Formula & Symmetry & System & Method & Remark & Result \\
\hline
monoclinic SrBaB₄Se₈ & Pm & at 300 K & ML-DFT-r2SCAN & - & isotopically pure lattice thermal conductivity 0.59 W/(m K) \\
RbP4Se3I & P21/c & - & ML-r2SCAN+rVV10 & - & energy of formation -0.41 eV/atom \\
interface between ZrOs₂ and CdSe(0001) & - & - & ML-DFT-r2SCAN & - & interface energy 0.27 J/m² \\
monoclinic cerium yttrium oxide (CeY₃O₆) & P2₁/m & (100)-oriented surface, from the bulk band edges & ML-DFT-r2SCAN & - & ionization energy 2.66 eV \\
monoclinic yttrium aluminum molybdenum oxide (Y₂AlMoO₆) & P2₁/c & interstitial aluminum & ML-r2SCAN with HSE06 band edges & further charges may be stable & transition level above valence band (+1/0) 3.11 eV \\
Hf3W on amorphous HfO2 with 7 O/nm² between them & - & - & ML-DFT-r2SCAN & a learned potential made the glass; this method failed a lab check & effective work function 3.48 eV \\
tetragonal MnCu₂GeSe₄ & I4̄2m & - & ML-DFT-r2SCAN & - & hole mass 0.92 m_e \\
trigonal Co₂AlSi₂(0001) deposited on tetragonal Si₃Ge(112) [diamond structure (110)] & - & - & ML-r2SCAN+rVV10 with HSE06 band edges & this method failed a lab check & electron barrier 0.35 eV \\
monoclinic H₁₃C₁₃N₄O₂ & P2₁/c & - & ML-r2SCAN+U and HSE06 & - & electronic permittivity 3.00 \\
CdCoP2S2 & P21/c & - & ML-DFT-r2SCAN & - & electronic permittivity 11.0 \\
triclinic Ta₃TiAcPb₃O₁₄ & P1 & - & ML-DFT-HSE06 & - & estimated band gap 3.37 eV \\
junction between In₀.₅Ga₀.₅As₀.₅₆₂₅Sb₀.₄₃₇₅ and InSb₀.₁₈₇₅P₀.₈₁₂₅ grown on GaSb(110) & - & - & ML-HSE06+SOC & this method failed a lab check & electron barrier from the first layer into the second -0.02 eV \\
monoclinic scandium tantalum oxide (ScTaO₄) & P2/c & Ta/Sc site exchange, charge: 0 & ML-DFT-r2SCAN & - & energy to exchange two nearby atoms 1.16 eV \\
monolayer α-In2Se3 (tetrahedral In down) on PtTe2 & - & - & ML-r2SCAN+rVV10 with HSE06 band edges & this method failed a lab check & electron barrier 0.39 eV \\
tetragonal strontium silver platinum arsenide (Sr₂Ag₃PtAs₄) & P4̄m2 & - & ML-DFT-HSE06 & - & estimated band gap 0.00 eV \\
Fm-3m Rb2S(111) on P21/c Bi2O3(010) & - & - & ML-r2SCAN+rVV10 with HSE06 band edges & - & valence offset (film less substrate) 0.75 eV \\